Rough figures, taken from calculations and perturbed at random

| Crystal | Space group | System | Functional | Remark | Result |
|---|---|---|---|---|---|
| HfZrO4 | Pc | N on the O site next to Ta on the Hf site (NO–TaHf), ordered arrangement of the alloy atoms | approximate HSE06 hybrid DFT | the host may rearrange around N_O–Ta_Hf(+6); N_O–Ta_Hf(+6) may not be converged | transition level above valence band (+6/+4) 0.83 eV |
| TiO2 | I41/amd | He migration by the interstitial mechanism, anatase, charge 0 | approximate r2SCAN meta-GGA | - | migration barrier (in all three dimensions) 0.16 eV |